In place of calculations or measurements, all entries below give a machine-learned model's estimate of what the named method would yield. Some random noise has been added.

With ML-predicted HSE06, the association energy (energy released on pairing, with all species neutral) for the nearest-neighbour configuration of the As_O substitutional defect and the B interstitial in α-Al2O3 is 6.88 eV.
According to ML-predicted r2SCAN+rVV10, the relaxed interfacial work of separation for the Cr(110)/HfO2(111) (baddeleyite structure) junction incorporating Mn at an areal density of 12.3 nm^-2 (remark: this method failed a lab check: a work of adhesion's change between two substrates) equals 1.59 J/m2.
For the defect binding energy (pair and separate parts all uncharged, positive means bound) for a vacancy on the O sublattice and the Sc_i defect on neighbouring sites in bixbyite Y2O3, the ML-predicted HSE06 value is 1.4 eV.
The ML-predicted HSE06 value of the binding energy of the added interstitial for a single Ta interstitial added to the GaV complex in Si (Fd-3m) (remark: all defects neutral) is 2.9 eV.
Here the interstitial trapping energy for the defect in silicon made by adding one Sc atom in an interstitial position to a monovacancy with four Mg substituted in its first shell (remark: all defects neutral) is given by ML-predicted HSE06 as 2.7 eV.
When Ga occupying one Si site in the first coordination shell of Ag on the Si sublattice in silicon is treated with ML-predicted HSE06, the association energy (energy released on pairing, with all species neutral) is 0.3 eV.
In the case of interstitial Pt immediately neighbouring Ru occupying one Si site in SiGe (F-43m), the pair binding energy (neutral charge states, negative if unbound) from ML-predicted HSE06 is 1.2 eV.
Within the ML-predicted r2SCAN approximation, the bulk-to-interface transfer energy (dopant energy at the best interface site minus that in the semiconductor) for Pd on Si(111) with interstitial Sc at the interface (remark: an idealized interface) takes the value -2.45 eV.
The association energy (energy released on pairing, with all species neutral) that ML-predicted HSE06 assigns to the Fe interstitial and the Hf_i defect in adjacent positions in the silicon lattice is 1.4 eV.
System: a pair of adjacent defects in HfSiO4 (I41/amd) comprising the Bi-on-Si substitution and Ge on the Si sublattice; functional: ML-predicted HSE06; binding energy (energy released when two neutral defects form a neutral pair): 0.8 eV.
What does ML-predicted HSE06 give for the neutral complex binding energy of a pair of adjacent defects in rutile GeO2 comprising the Ru_i defect and Pd substituting for Ge? 2.92 eV.
